Surrogate-model predictions for known or invented materials (not calculations):

| Crystal | Functional | Density (d) [g cm⁻³] |
|---|---|---|
| Ge10Si16As8S66 glass (at.%) | an ML model of a learned potential | 2.06 |